Estimated by a model fitted to DFT

Q: What does ML-estimated r2SCAN give for titanium migration by the interstitial mechanism in WSe2 (space group P63/mmc) (bulk 2H, charge +2)?
A: The diffusion barrier is 1.53 eV.

Q: What does ML-HSE06 give for N at a site normally held by O with La substituting for Zn as its nearest neighbour in wurtzite ZnO?
A: The pair binding energy (La_Zn(+1) + N_O(+2) → La_Zn–N_O(+3)) is -0.38 eV.